| Formula | Space group | Functional | Remark | Result |
|---|---|---|---|---|
| Tl(10-10)–HfSe2 monolayer interface | - | ML-r²SCAN+rVV10 | - | rigid work of separation 0.48 J/m² |
| tetragonal ordered Ga0.75In0.25P | I-42m, tetragonal | ML-r2SCAN | - | static relative permittivity 11.8 |
| tetragonal zinc gallium selenide (ZnGa2Se4) | I-42d, tetragonal | ML-r2SCAN | - | estimated band gap 1.89 eV |
| Td-WTe2–SnS2 monolayer interface | - | ML-r²SCAN+rVV10 with HSE06 band edges | this method failed a lab check | n-type Schottky barrier height 0.26 eV |